Machine-learning estimates

We ran ML-HSE06 + spin-orbit coupling on the In0.1875Ga0.8125P0.1875Sb0.8125/InAs heterojunction on a (001) GaSb substrate (remark: this method failed a lab check) and found that its band offset CBM(InAs) − CBM(In0.1875Ga0.8125P0.1875Sb0.8125) is -0.68 eV. When amorphous P0.5Si0.5O2.25 is calculated with ML-r²SCAN+rVV10 (remark: a learned potential made the glass), the formation energy per atom is -2.57 eV/atom. When the (010) surface of HfTi2Mn (Immm) is calculated with ML-r2SCAN meta-GGA, the surface energy per unit area is 2.23 J/m2. We ran ML-r²SCAN+rVV10 on SrLaAgSeO2 (100) (#2) (from the bulk band edges) and found that its ionization potential (IP) is 4.48 eV. When MgZn3Ni10Mo3Au3 (#174) is calculated with ML-r2SCAN meta-GGA, the estimated band-gap energy is 0.00 eV. We ran an ML model of the study of adsorption in HSE06+D4 (starting from r²SCAN's structures) on chalcopyrite MgGeAs2 (110) and found that its S adsorption energy (HSE06+D4) is -0.56 eV. When the amorphous Al0.8Ba0.2O1.4/GaN heterojunction is calculated with ML-r²SCAN with hybrid band edges (remark: a learned potential made the glass; this method failed a lab check), the band offset CBM(Al0.8Ba0.2O1.4) − CBM(GaN) is 2.39 eV. We ran ML-r2SCAN meta-GGA on Sc3Ni7P4 (I4/mmm) and found that its estimated band-gap energy is 0.00 eV. When the RuNb2S3 homobilayer is calculated with ML-r²SCAN+rVV10 (remark: this method failed a lab check), the work of adhesion is 0.419 J/m2. We ran ML-r2SCAN meta-GGA on α-RhBi4 (100) and found that its r²SCAN ΔE_ads(O) is 0.91 eV. When trigonal SrMg2As2(0001)/cubic NdN(100) is calculated with ML-r²SCAN+rVV10 with HSE06 band edges (remark: 4f levels left out), the band offset VBM(SrMg2As2) − VBM(NdN) is 0.24 eV. We ran ML-r2SCAN meta-GGA on Ca2ZrSc6TeO7 (C2/m) and found that its estimated band-gap energy is 0.00 eV. We ran ML-r²SCAN+rVV10 with HSE06 band edges on C_H in C16H14O5 (#2) (in the growth that favours it most) (remark: further charges may be stable) and found that its midgap formation energy is 1.40 eV. When Hf4Sc6Be10Ge5 (#115) is calculated with ML-DFT (PBEsol), the bulk modulus K is 109 GPa. We ran ML-r2SCAN meta-GGA on copper containing dissolved tin at 800 kelvin and found that its ΔG_seg at grain boundaries is -0.60 eV. We ran ML-r2SCAN meta-GGA on amorphous Al40B36Si24 oxide (remark: a learned potential made the glass) and found that its DC dielectric constant is 5.06. We ran ML-r2SCAN meta-GGA on Mn2CoNi (#123) and found that its E_f is -0.21 eV/atom. We ran ML-r²SCAN+U on Mn8Bi7AsO24 (#2) and found that its me* is 1.34 m0. We ran ML-r²SCAN with HSE06 band edges on ErS on ZnO(000-1) (remark: this method failed a lab check; 4f levels left out) and found that its Schottky barrier Φn is 0.05 eV. We ran ML-r²SCAN+rVV10 on amorphous Ni23Ta77 (remark: a learned potential made the glass) and found that its elastic modulus is 143 GPa. When neutral V_N in NaZr2N3 (#139) (N-rich) is calculated with ML-r2SCAN meta-GGA, the defect formation enthalpy ΔHf is 3.37 eV. We ran ML-r²SCAN+rVV10 on La2ZrS5 (Pnma) (at 300 K) and found that its monoisotopic lattice thermal conductivity is 2.41 W/mK. When neutral V_O in SrRu2O6 (#162) (O-rich) is calculated with ML-r2SCAN meta-GGA, the defect formation enthalpy ΔHf is 3.27 eV. When Ru2B3 on CdTe(001) is calculated with ML-r²SCAN with HSE06 band edges (remark: this method failed a lab check), the Schottky barrier Φn is 0.36 eV.